# Predictions of a model fitted to DFT for real and hypothetical materials

Q: What does ML-r²SCAN+rVV10 give for K2WS4 (No. 62)?
A: The incompressibility is 20 GPa.

Q: What does ML-r2SCAN give for Y2Ga3Cu6Si3Au (No. 8)?
A: The incompressibility is 118 GPa.

Task: estimate the ML-r²SCAN+U result for Sm2Co(SO4)2(TeO3)2 (No. 2).
Answer: incompressibility 46 GPa

Q: What does ML-r2SCAN give for sodium phosphide (Na3P) (No. 194)?
A: The incompressibility is 27 GPa.

Task: estimate the ML-r2SCAN result for MnGa4Co3Mo4 (No. 107).
Answer: incompressibility 187 GPa

Task: estimate the ML-r2SCAN result for Hf3ZrO (No. 6).
Answer: incompressibility 140 GPa

Q: What does ML-r²SCAN+rVV10 give for Ni2TiS3 (No. 11)?
A: The incompressibility is 42 GPa.

Task: estimate the ML-r2SCAN result for Pd8C (No. 225).
Answer: incompressibility 185 GPa

Q: What does ML-r²SCAN+rVV10 give for Th4UZnAg2C4 (No. 164)?
A: The incompressibility is 99 GPa.

Q: What does ML-r²SCAN+rVV10 give for Ra4SrTe5 (No. 139)?
A: The incompressibility is 31 GPa.

Q: What does ML-r2SCAN give for LiCl (P63mc)?
A: The incompressibility is 27 GPa.

Task: estimate the ML-r²SCAN+rVV10 result for Li5La2Zn5 (P-6m2).
Answer: incompressibility 41 GPa